These calculated values have been blurred a little, so none is exact

Q: What does approximate HSE06 give for the C_O-Ga_Al complex in α-Al2O3?
A: The pair binding energy at total charge +3 is 0.06 eV.

Q: What does approximate HSE06 give for a N_i interstitial beside B on the Al site in wurtzite AlN (P63mc)?
A: The thermodynamic charge transition level (+1/0) from the valence band is 2.31 eV.

Task: estimate the approximate HSE06 result for the first-neighbour pair formed by an extra H atom between lattice sites and Be at a site normally held by Ga in β-Ga2O3.
Answer: fixed-charge binding energy (q = +1) 0.65 eV

Task: estimate the approximate HSE06 result for F on O's site next to a vacancy of O in Hf0.5Zr0.5O2 in hafnia's polar orthorhombic form, with Hf and Zr in alternate (001) planes.
Answer: defect-pair binding energy for F_O(+1) + v_O(+1) → F_O–v_O(+2) -0.11 eV

Q: What does approximate HSE06 give for Al on the Si site next to Ti in place of one Si atom in β-Si3N4 (P63/m)?
A: The stabilization energy of the pair in Al_Si(-1) + Ti_Si(-1) → Al_Si–Ti_Si(-2) is -0.73 eV.

Task: estimate the approximate HSE06 result for the Mg_Si-P_Si complex in α-quartz SiO2 (P3221) (remark: the host may rearrange around Mg_Si–P_Si(+2); the host may rearrange around Mg_Si–P_Si(+1)).
Answer: position of the +2/+1 level above the VBM 0.88 eV

Task: estimate the approximate HSE06 result for Sc on Si's site next to interstitial F in 4H-SiC.
Answer: binding energy for E_F pinned at mid-gap -0.42 eV

Q: What does approximate r2SCAN give for Mn_int, q = +1 in C (Fd-3m) (diamond-cubic)?
A: The activation energy for migration (in all three dimensions) is 2.3 eV.

Task: estimate the approximate HSE06 result for the C_Ga-S_N pair in wurtzite GaN (remark: the host may rearrange around C_Ga–S_N(0)).
Answer: binding energy when E_F lies at the conduction band's bottom 1.49 eV

Task: estimate the approximate HSE06 result for Mg substituting for Hf next to a vacancy on the O site in polar orthorhombic HfO2.
Answer: binding energy of the -1 complex 1.15 eV

Task: estimate the approximate HSE06 result for O at a site normally held by N with an empty B lattice site as its nearest neighbour in bulk hexagonal BN.
Answer: (-1/-2) level measured from the valence band maximum 3.98 eV

Task: estimate the approximate HSE06 result for the Al_Si-Al_Si pair in zircon-type ZrSiO4.
Answer: binding energy (positive if they attract) (Al_Si(0) + Al_Si(0) → Al_Si–Al_Si(0)) 0.23 eV

Task: estimate the approximate HSE06 result for Sc_Y–V_Y pair [-3] in rhombohedral YOF.
Answer: activation energy for migration (within the (0 0 1) plane) 3.22 eV

Q: What does approximate HSE06 give for La substituting for Zr next to the Si-on-Zr substitution in monoclinic ZrO2 (P21/c) (remark: some electrons of Si_Zr(-2) may be the host's own)?
A: The binding energy (positive if they attract) (Fermi level at the conduction band's bottom) is -0.42 eV.

Q: What does approximate HSE06 give for Cl in interstitial configuration in charge state -1 in SnO2 (P42/mnm) (rutile)?
A: The long-range migration barrier (along [0 0 1]) is 0.1 eV.

Task: estimate the approximate r2SCAN result for interstitially diffusing F carrying total charge -1 in TiO2 (anatase).
Answer: diffusion barrier (in all three dimensions) 0.28 eV

Q: What does approximate HSE06 give for substitutional Zr on the La site with Hf at a site normally held by La as its nearest neighbour in hexagonal La2O3 (remark: a level of Hf_La–Zr_La(-1) may be missing; a level of Hf_La(0) may be missing)?
A: The binding energy (positive if they attract) (Hf_La(0) + Zr_La(-1) → Hf_La–Zr_La(-1)) is 0.24 eV.

Q: What does approximate HSE06 give for P on S's site next to Ti on Mo's site in 2H-MoS2 (remark: at or just beyond a band edge in HSE06)?
A: The 0/-1 charge-state transition energy above the VBM is 0 eV.

Task: estimate the approximate HSE06 result for the +1 state of Cl on interstitial sites in LiTaO3 (rhombohedral).
Answer: migration barrier (in all three dimensions) 1.46 eV

Q: What does approximate r2SCAN give for interstitial S, q = -2 in HfSiO4 (I41/amd) (zircon-type) (remark: In r2SCAN a form with the displaced host atom further from the guest, or the host further rearranged, lies up to 0.7 eV below the lowest compact form)?
A: The long-range migration barrier (along [0 0 1]) is 0.16 eV.

Task: estimate the approximate HSE06 result for aluminum at a silicon site paired with substitutional oxygen on the nitrogen sublattice in Si2N2O (Cmc21).
Answer: binding energy with pair and constituents neutral 5 eV

Q: What does approximate r2SCAN give for Ga migration by the vacancy mechanism in Si (Fd-3m) (diamond-cubic, on Si's site, paired with a vacancy of Si, charge 0, unpaired electrons: 1)?
A: The long-range migration barrier (in all three dimensions) is 1.15 eV.

Task: estimate the approximate HSE06 result for Zn substituting for In paired with P on the In sublattice at nearest-neighbour distance in zinc-blende InP.
Answer: E(0/-1) − E_VBM 1.38 eV

Q: What does approximate HSE06 give for a single Si atom replacing Al adjacent to a vacant Al site in zinc-blende AlAs (remark: Si_Al–v_Al can rearrange into a lower defect)?
A: The 0/-1 level relative to the VBM is 0.29 eV.